# Neural-network predictions for real and hypothetical materials (not first-principles results)

ML-r2SCAN meta-GGA run on Ca₇Ti₃Sn₄P₂O₂₆ [C2/m], calculated at 300 K finished: median lifetime (heat carriers) = 4.4 ps
ML-HSE06+SOC run on Si₀.₁₅₆₂₅Ge₀.₈₄₃₇₅/AlAs heterojunction, strained to Si₀.₂₅Ge₀.₇₅ (001) finished: predicted first layer's gap = 0.87 eV